Machine-learning estimates (not simulated directly).

Sn₂RuLa₂ in No. 12 was studied in ML-DFT-r2SCAN, where its cohesive energy with spin-orbit coupling equals 4.66 eV/atom.
Within ML-DFT-r2SCAN, MnHf₂Si₃ in No. 194 is found to have a cohesive energy with spin-orbit coupling of 5.50 eV/atom.
Within ML-DFT-r2SCAN, Pd4InGe in Pmc21 is found to have a cohesive energy with spin-orbit coupling of 4.28 eV/atom.
Ca2Pt4ZnGe3 in P-4m2 was studied in ML-DFT-r2SCAN, where its cohesive energy with spin-orbit coupling equals 4.58 eV/atom.
Mo₂FeTe₆ in No. 12 was studied in ML-r²SCAN+rVV10, where its cohesive energy with spin-orbit coupling equals 3.54 eV/atom.
Within ML-DFT-r2SCAN, Rh₂Pd₃Ni₄Fe₃Al in No. 99 is found to have a cohesive energy with spin-orbit coupling of 4.73 eV/atom.
Sn₂LaAg in No. 63 was studied in ML-DFT-r2SCAN, where its cohesive energy with spin-orbit coupling equals 3.75 eV/atom.
Within ML-DFT-r2SCAN, V₅Te₄ in No. 87 is found to have a cohesive energy with spin-orbit coupling of 3.90 eV/atom.
Within ML-DFT-r2SCAN, CaMnGeSbPt in I-4m2 is found to have a cohesive energy with spin-orbit coupling of 4.01 eV/atom.
Within ML-DFT-r2SCAN, AlAuRhSc in No. 216 is found to have a cohesive energy with spin-orbit coupling of 4.97 eV/atom.
Within ML-DFT-r2SCAN, Zn3Ge3N4 in P-3m1 is found to have a cohesive energy with spin-orbit coupling of 3.47 eV/atom.
In₂Zn₃S₆ in No. 146 was studied in ML-r²SCAN+rVV10, where its cohesive energy with spin-orbit coupling equals 3.39 eV/atom.
InTaIr₂ in No. 123 was studied in ML-DFT-r2SCAN, where its cohesive energy with spin-orbit coupling equals 6.11 eV/atom.
Within ML-r²SCAN+rVV10, TePb₃Se₆S in No. 36 is found to have a cohesive energy with spin-orbit coupling of 2.77 eV/atom.
IrPSe in No. 14 was studied in ML-DFT-r2SCAN, where its cohesive energy with spin-orbit coupling equals 4.84 eV/atom.
Within ML-DFT-r2SCAN, Co₄IrHf in No. 216 is found to have a cohesive energy with spin-orbit coupling of 5.48 eV/atom.